# A fitted model's guesses for materials that may not exist

We ran ML-r2SCAN on amorphous cobalt-tantalum-boron (58 at.% Co, 6 at.% Ta and 36 at.% B) (remark: a learned potential made the glass) and found that its density ρ is 8.90 g cm⁻³.

We ran ML-r2SCAN on In$_3$LiK$_2$Cl$_{12}$ (C2/m, #12) and found that its K$_0$ is 15.2 GPa.

When melt-quenched amorphous Zr$_{22.9}$Nb$_{8.1}$Lu$_{1.3}$O$_{67.8}$ is calculated with ML-r2SCAN with HSE06's shift (remark: a learned potential made the glass; this method failed a lab check), the estimated optical gap E$_{opt}$ from Tauc extrapolation is 4.43 eV.

We ran ML-r2SCAN on the (102) surface of TiTa3 (P4/mmm) and found that its work function Φ is 4.46 eV.

When HfZr$_3$N$_2$ (Cmcm, #63) is calculated with ML-HSE06, the estimated E$_{gap}$ is 0.00 eV.

We ran ML-r2SCAN on melt-quenched amorphous Si$_{15.4}$B$_{11.5}$La$_9$Al$_{6.8}$O$_{28.7}$N$_{28.7}$ (remark: a learned potential made the glass) and found that its DC dielectric constant is 11.3.

We ran ML-r2SCAN+rVV10 on the Au(110)/monolayer GaSe junction and found that its unrelaxed W$_{sep}$ is 0.59 J m⁻².

We ran an ML model of a dielectric-dependent hybrid with spin–orbit coupling on CaHfO3/CaZrO3 on LaScO3(001) (remark: this method failed a lab check) and found that its CBM of CaZrO$_3$ relative to CaHfO$_3$ is -0.55 eV.

When a Nd substitutional on Zn (Nd$_\text{Zn}$) in defect chalcopyrite zinc aluminum telluride (in the growth regime where the defect forms most readily) is calculated with ML-r2SCAN+rVV10 with HSE06 band edges (remark: further charges may be stable), the energy of defect formation with the Fermi level at the gap centre is 1.94 eV.

When the PbSnO₃/Ba₀.₅Sr₀.₅TiO₃ interface, pseudomorphic on BiAl₀.₅Sc₀.₅O₃(001) is calculated with an ML model of a dielectric-dependent hybrid with spin–orbit coupling (remark: this method failed a lab check), the VBM of PbSnO$_3$ relative to Ba$_{0.5}$Sr$_{0.5}$TiO$_3$ is 0.37 eV.

When the AlP$_{0.5}$As$_{0.5}$/In$_{0.125}$Al$_{0.875}$As$_{0.125}$P$_{0.875}$ interface on a (110) ZnSe substrate is calculated with ML-HSE06 with spin–orbit coupling (remark: this method failed a lab check), the VBM of AlAs$_{0.5}$P$_{0.5}$ relative to In$_{0.125}$Al$_{0.875}$As$_{0.125}$P$_{0.875}$ is 0.09 eV.

We ran ML-r2SCAN+rVV10 with HSE06 band edges on the KZnF$_3$(100)/GaAs(110) heterointerface and found that its VBM of KZnF$_3$ relative to GaAs is -3.21 eV.

When IrCoDy$_2$Li (P4/nmm, #129) is calculated with ML-r2SCAN, the free-carrier plasma frequency is 2.69 eV.

When BL SiSSe is calculated with ML-r2SCAN+rVV10 (remark: this method failed a lab check), the energy per unit area required to separate the layers is 0.231 J m⁻².

We ran ML-r2SCAN on a neutral C vacancy in Th5ZrC6 (C2/m) (C-rich) and found that its E$_{form}$ is 0.17 eV.

When the CdP$_2$(100)/ZnSe(110) heterointerface is calculated with ML-r2SCAN+rVV10 with HSE06 band edges, the VBM of CdP$_2$ relative to ZnSe is 0.44 eV.